Surrogate-model predictions

At the estimated r²SCAN+rVV10 level, a cubic PtAl(100)/CsCl-type YbPd(110) stack shows a work per unit area to separate the interface into two free surfaces of 2.56 J/m². According to estimated r²SCAN+rVV10, a hexagonal TaB2(10-11)/tetragonal ZrO2(100) stack (remark: this method failed a lab check: work of separation) has a work per unit area to separate the interface into two free surfaces of 1.6 J/m². According to estimated r²SCAN+rVV10, a cubic AgCl(100)/rhombohedral SbI3(0001) stack has a work per unit area to separate the interface into two free surfaces of 0.37 J/m². At the estimated r²SCAN+rVV10 level, P42/mnm IrO2(110) on F-43m InAs(100) (remark: this method failed a lab check: work of separation) shows a work per unit area to separate the interface into two free surfaces of 2.1 J/m². According to estimated r²SCAN+rVV10, an orthorhombic NiSi(011)/hexagonal TaB2(0001) stack has a work per unit area to separate the interface into two free surfaces of 4.65 J/m². At the estimated r²SCAN+rVV10 level, R-3m PtCoO2(0001) on R-3m Sb2Te2Se(0001) (remark: this method failed a lab check: work of separation) shows a work per unit area to separate the interface into two free surfaces of 2.59 J/m². At the estimated r²SCAN+rVV10 level, Im-3m Li(100) on Fm-3m Pb(111) shows a work per unit area to separate the interface into two free surfaces of 1.27 J/m². At the estimated r²SCAN+rVV10 level, an orthorhombic Ag3PS4(100)/cubic InSb(110) stack shows a work per unit area to separate the interface into two free surfaces of 0.65 J/m². At the estimated r²SCAN+rVV10 level, a film of CoAl(110) on HfO2(100) (polar orthorhombic hafnia type) (remark: this method failed a lab check: a work of adhesion's change between two substrates) shows a reversible work per unit area to separate the interface into two free surfaces of 1.48 J/m². According to estimated r²SCAN+rVV10, a fcc Pt(111)/rhombohedral KYS2(0001) stack (remark: this method failed a lab check: work of separation) has a work per unit area to separate the interface into two free surfaces of 0.45 J/m². At the estimated r²SCAN+rVV10 level, a film of Co(0001) on orthorhombic perovskite-structured NaTaO3(001) (remark: this method failed a lab check: a work of adhesion's change between two substrates) shows a reversible work per unit area to separate the interface into two free surfaces of 1.27 J/m². According to estimated r²SCAN+rVV10, Pnma SrHfO3(101) on Fm-3m CaS(100) has a work per unit area to separate the interface into two free surfaces of 1.77 J/m². At the estimated r²SCAN+rVV10 level, an orthorhombic ZrSi(010)/D022 NbGa3(112) stack shows a work per unit area to separate the interface into two free surfaces of 3.13 J/m². At the estimated r²SCAN+rVV10 level, a rhombohedral B13C2(01-15)/fcc Rh(111) stack shows a work per unit area to separate the interface into two free surfaces of 4.67 J/m². According to estimated r²SCAN+rVV10, a hexagonal YB2(10-11)/tetragonal Fe2B(101) stack has a work per unit area to separate the interface into two free surfaces of 2.89 J/m². According to estimated r²SCAN+rVV10, a fcc Al(111)/rhombohedral La4Ti3O12(0001) stack (remark: this method failed a lab check: work of separation) has a work per unit area to separate the interface into two free surfaces of 1.1 J/m².